Surrogate-model predictions

surrogate r2SCAN+rVV10 gives P63/mmc AlTi4N3(0001)/P4bm Ba2TiSi2O8(110) (remark: this method failed a lab check: work of separation) an interface separation energy of 2.24 J/m2.

surrogate r2SCAN+rVV10 predicts that Cmcm ScGe2(021) on P4/mbm V3B2(201) has an interface separation energy of 3.24 J/m2.

surrogate r2SCAN+rVV10 gives Pm-3m MgAu(110)/P63/mmc vanadium phosphide (10-10) an interface separation energy of 1.66 J/m2.

surrogate r2SCAN+rVV10 predicts that Fm-3m NaBr(110) on Cc Cu2SiS3(010) has an interface separation energy of 0.32 J/m2.

surrogate r2SCAN+rVV10 gives a film of zirconium(0001) on Zr-terminated strontium zirconate (010) (remark: this method failed a lab check: a work of adhesion's change between two substrates) a work of interfacial separation per unit area of 2.06 J/m2.

surrogate r2SCAN+rVV10 gives Pbam Ti9Se2(010)/P21/c lanthanum vanadate (001) (remark: this method failed a lab check: work of separation) an interface separation energy of 2.05 J/m2.

surrogate r2SCAN+rVV10 gives R-3c tellurium trioxide (01-12)/Pa-3 magnesium ditelluride (100) an interface separation energy of 1.98 J/m2.

surrogate r2SCAN+rVV10 predicts that Fm-3m TaN(100) on P4/mmm TiAl(110) has an interface separation energy of 2.66 J/m2.

surrogate r2SCAN+rVV10 gives a film of potassium(110) on beryllium aluminate (101) (remark: this method failed a lab check: a work of adhesion's change between two substrates) a work of interfacial separation per unit area of 0.75 J/m2.

surrogate r2SCAN+rVV10 gives Pm-3m TmAu(110) on P-3m1 Sc2C(0001) an interface separation energy of 2.32 J/m2.

surrogate r2SCAN+rVV10 predicts that Im-3m sodium(110)/Pnma molybdenum digermanide (001) has an interface separation energy of 1.56 J/m2.

surrogate r2SCAN+rVV10 predicts that Pm-3m MgAu(110)/I4/mcm pentatungsten trisilicide (100) has an interface separation energy of 2.02 J/m2.